Estimates for ideal, clean interfaces

[ML-predicted r2SCAN+rVV10] Co2FeAl(100)/GaSb(100) (remark: this method failed a lab check: work of separation): W_sep = 2.65 J/m2
[ML-predicted r2SCAN+rVV10] tetragonal ZrO2(100)/BaTe(100): W_sep = 0.52 J/m2
[ML-predicted r2SCAN+rVV10] P-3m1 HfTe2(0001) on P213 RuGe(100) (remark: this method failed a lab check: work of separation): W_sep = 0.9 J/m2
[ML-predicted r2SCAN+rVV10] YCu5(0001)/Lu(10-10): W_sep = 3.17 J/m2
[ML-predicted r2SCAN+rVV10] P63/mmc Co(0001) on P-3m1 BaMg2As2(0001) (remark: this method failed a lab check: work of separation): W_sep = 1.45 J/m2
[ML-predicted r2SCAN+rVV10] Ru7B3(10-10)/YAg(100): W_sep = 4.62 J/m2
[ML-predicted r2SCAN+rVV10] Y(0001)/Pd2Si(0001) interface (remark: this method has passed no lab check, and failed one on pairs that react): W_sep = 3.52 J/m2
[ML-predicted r2SCAN+rVV10] Ir4Si5(100)/NbRuSb(110) (remark: this method failed a lab check: work of separation): W_sep = 2.82 J/m2
[ML-predicted r2SCAN+rVV10] TiB2(0001)/cubic La(100): W_sep = 4.04 J/m2
[ML-predicted r2SCAN+rVV10] Nb(100)/HfB12(100): W_sep = 5.33 J/m2
[ML-predicted r2SCAN+rVV10] Ni(111) on CaSnO3(001) (orthorhombic perovskite structure) (remark: this method failed a lab check: a work of adhesion's change between two substrates): W_sep = 2.12 J/m2
[ML-predicted r2SCAN+rVV10] Co2FeAl(100)/Ni3Se2(10-11): W_sep = 2.4 J/m2
[ML-predicted r2SCAN+rVV10] Ni3Sn4(100)/VN(100): W_sep = 1.95 J/m2
[ML-predicted r2SCAN+rVV10] ScRh3(100)/Pd4Se(100): W_sep = 4.12 J/m2
[ML-predicted r2SCAN+rVV10] Fm-3m K2Te(110) on P-3m1 Nd2O2Se(01-11): W_sep = 0.43 J/m2
[ML-predicted r2SCAN+rVV10] YPt3(100)/ZrSi2(001): W_sep = 4.32 J/m2
[ML-predicted r2SCAN+rVV10] HfMo2(100)/NaCl(100) (remark: this method failed a lab check: work of separation): W_sep = 0.85 J/m2
[ML-predicted r2SCAN+rVV10] ZnTe(111)A/hexagonal BN(0001): W_sep = 0.27 J/m2
[ML-predicted r2SCAN+rVV10] TaBO4(100)/CuGaSe2(101): W_sep = 0.51 J/m2
[ML-predicted r2SCAN+rVV10] Cmcm CaTi2O4(010) on P4/mmm CuAu(110): W_sep = 2.06 J/m2
[ML-predicted r2SCAN+rVV10] V3S(110)/RbHgF3(100) (remark: this method failed a lab check: work of separation): W_sep = 3.75 J/m2
[ML-predicted r2SCAN+rVV10] In(101)/Na2O(110) interface (remark: this method failed a lab check: a work of adhesion's change between two substrates): W_sep = 1 J/m2
[ML-predicted r2SCAN+rVV10] CdCl2(0001)/SrZnF4(112): W_sep = 0.36 J/m2
[ML-predicted r2SCAN+rVV10] CaTiO3(001)/GaP(110): W_sep = 1.23 J/m2